Machine-learning estimates, not calculations

{"formula": "Si", "case": "Ga–B defect pair (Ga_Si–B_Si)", "xc": "surrogate HSE06", "binding energy of the complex (positive means attraction) for (B_Si–Ga_Si)⁻¹ from B_Si⁻¹ + Ga_Si⁻¹ + h⁺ [eV]": -0.02}
{"formula": "GaAs", "case": "O–Cu defect pair (Oᵢ–Cu_Ga)", "xc": "surrogate HSE06", "binding energy of the complex (positive means attraction) for Fermi level at the valence band maximum [eV]": 0.25}
{"formula": "GaP", "case": "Cd–Ca defect pair (Cd_Ga–Ca_Ga)", "xc": "ML-estimated HSE06", "binding energy of the complex (positive means attraction) for (Ca_Ga–Cd_Ga)⁻² from Ca_Ga⁻¹ + Cd_Ga⁻¹ [eV]": -0.38}
{"formula": "2H-MoS₂", "case": "vacancy–Ba defect pair (V_Mo–Ba_Mo)", "xc": "surrogate HSE06", "binding energy of the complex (positive means attraction) for neutral pair from neutral constituents [eV]": 3.01}
{"formula": "monoclinic HfZrO₄", "sg": "Pc", "case": "W–Ge defect pair (W_Hf–Ge_Zr), modeled as an ordered alloy", "xc": "ML-HSE06", "binding energy of the complex (positive means attraction) for Fermi level in the middle of the gap [eV]": 0.45}
{"formula": "cubic BAs", "case": "Zn on B's site next to interstitial Cr", "xc": "surrogate HSE06", "binding energy of the complex (positive means attraction) for neutral pair from neutral constituents [eV]": 2.05}
{"formula": "GaN", "case": "Y–C defect pair (Y_Ga–C_N)", "xc": "ML-estimated HSE06", "binding energy of the complex (positive means attraction) for (C_N–Y_Ga)⁺³ from C_N⁺³ + Y_Ga⁰ [eV]": 0.8}
{"formula": "2H-WSe₂", "case": "Si–P defect pair (Si_W–P_Se)", "xc": "surrogate HSE06", "binding energy of the complex (positive means attraction) for neutral pair from neutral constituents [eV]": 0.2}
{"formula": "polar orthorhombic HfO₂", "sg": "Pca2₁", "case": "O–Lu defect pair (Oᵢ–Lu_Hf)", "xc": "ML-estimated HSE06", "binding energy of the complex (positive means attraction) for neutral pair from neutral constituents [eV]": 0.74}
{"formula": "AlN", "case": "O–Ni defect pair (O_N–Ni_Al)", "xc": "surrogate HSE06", "binding energy of the complex (positive means attraction) for neutral pair from neutral constituents [eV]": 5.02}
{"formula": "beta-Ga2O3", "sg": "C2/m", "case": "Ti on Ga's site next to Ti on Ga's site", "xc": "estimated HSE06", "binding energy of the complex (positive means attraction) for (Ti_Ga–Ti_Ga)⁰ from Ti_Ga⁰ + Ti_Ga⁰ [eV]": 0}
{"formula": "wurtzite ZnO", "sg": "P63mc", "case": "Sn on Zn's site next to interstitial Fe", "xc": "ML-predicted HSE06", "binding energy of the complex (positive means attraction) for (Sn_Zn–Feᵢ)⁺¹ from Sn_Zn⁺¹ + Feᵢ⁰ [eV]": 0.37}
{"formula": "sapphire (Al₂O₃)", "case": "K–Si defect pair (Kᵢ–Si_Al)", "xc": "surrogate HSE06", "binding energy of the complex (positive means attraction) for neutral pair from neutral constituents [eV]": 3.04}
{"formula": "tetragonal SrTiO₃", "case": "Zn–Fe defect pair (Zn_Ti–Fe_Ti)", "xc": "ML-predicted HSE06", "binding energy of the complex (positive means attraction) for (Fe_Ti–Zn_Ti)⁺¹ from Fe_Ti⁺¹ + Zn_Ti⁰ [eV]": 0.28}
{"formula": "baddeleyite (ZrO₂)", "case": "Sc–Ba defect pair (Sc_Zr–Ba_Zr)", "xc": "ML-predicted HSE06", "binding energy of the complex (positive means attraction) for (Ba_Zr–Sc_Zr)⁻³ from Ba_Zr⁻² + Sc_Zr⁻¹ [eV]": -0.16}
{"formula": "α-quartz SiO₂", "case": "Sb–P defect pair (Sb_Si–P_Si)", "xc": "ML-estimated HSE06", "binding energy of the complex (positive means attraction) for neutral pair from neutral constituents [eV]": 3.61}
{"formula": "4H-SiC", "case": "vacancy–Na defect pair (V_C–Na_Si)", "xc": "estimated HSE06", "binding energy of the complex (positive means attraction) for Fermi level in the middle of the gap [eV]": 4.78}
{"formula": "β-Si₃N₄", "case": "Si–Na defect pair (Siᵢ–Na_Si)", "xc": "ML-estimated HSE06", "binding energy of the complex (positive means attraction) for (Na_Si–Siᵢ)⁺¹ from Na_Si⁻¹ + Siᵢ⁺² [eV]": 4.07}
{"formula": "InP", "case": "Zr–F defect pair (Zr_In–F_P)", "xc": "ML-HSE06", "binding energy of the complex (positive means attraction) for neutral pair from neutral constituents [eV]": 0.59}
{"formula": "monoclinic InGaZnO₄", "sg": "P2/m", "case": "Sr–Re defect pair (Sr_In–Re_Zn), modeled as an ordered alloy", "xc": "ML-predicted HSE06", "binding energy of the complex (positive means attraction) for neutral pair from neutral constituents [eV]": 2.92}
{"formula": "ZnTe", "case": "W–F defect pair (W_Zn–F_Te)", "xc": "estimated HSE06", "binding energy of the complex (positive means attraction) for (F_Te–W_Zn)⁺³ from F_Te⁺¹ + W_Zn⁺² [eV]": -0.29}
{"formula": "h-BN", "sg": "P63/mmc", "case": "Ga on B's site next to interstitial Na", "xc": "estimated HSE06", "binding energy of the complex (positive means attraction) for Fermi level in the middle of the gap [eV]": 0.53}
{"formula": "cubic diamond (C)", "case": "Cr–Ge defect pair (Crᵢ–Ge_C)", "xc": "ML-HSE06", "binding energy of the complex (positive means attraction) for (Ge_C–Crᵢ)⁺² from Ge_C⁰ + Crᵢ⁺² [eV]": 0.4}
{"formula": "CuAu-type InGaAs₂", "case": "Ta–Cl defect pair (Ta_In–Cl_As), modeled as an ordered alloy", "xc": "ML-predicted HSE06", "binding energy of the complex (positive means attraction) for Fermi level at the conduction band minimum [eV]": 0.6}
{"formula": "ZnSe", "case": "H–O defect pair (Hᵢ–O_Se)", "xc": "ML-predicted HSE06", "binding energy of the complex (positive means attraction) for Fermi level at the conduction band minimum [eV]": 0.62}
{"formula": "Ge", "case": "Li–Cu defect pair (Liᵢ–Cuᵢ)", "xc": "surrogate HSE06", "binding energy of the complex (positive means attraction) for Fermi level in the middle of the gap [eV]": -0.13}
{"formula": "rutile GeO₂", "sg": "P4₂/mnm", "case": "Sb–K defect pair (Sb_Ge–K_Ge)", "xc": "ML-estimated HSE06", "binding energy of the complex (positive means attraction) for (K_Ge–Sb_Ge)⁻¹ from K_Ge⁻² + Sb_Ge⁺¹ [eV]": 0.89}
{"formula": "rhombohedral perovskite LaAlO₃", "case": "Y–C defect pair (Y_La–C_O)", "xc": "ML-predicted HSE06", "binding energy of the complex (positive means attraction) for (C_O–Y_La)⁺² from C_O⁺² + Y_La⁰ [eV]": 0.34}
{"formula": "hexagonal La₂O₃", "sg": "P3̄m1", "case": "Sb–Fe defect pair (Sb_La–Fe_La)", "xc": "ML-HSE06", "binding energy of the complex (positive means attraction) for (Fe_La–Sb_La)⁻⁵ from Fe_La⁻³ + Sb_La⁻² [eV]": -0.06}
{"formula": "bixbyite In₂O₃", "case": "Si–Ga defect pair (Si_O–Ga_In)", "xc": "ML-estimated HSE06", "binding energy of the complex (positive means attraction) for neutral pair from neutral constituents [eV]": 0.93}
{"formula": "MgO", "case": "Mg–Cl defect pair (Mgᵢ–Clᵢ)", "xc": "ML-HSE06", "binding energy of the complex (positive means attraction) for Fermi level in the middle of the gap [eV]": 0.47}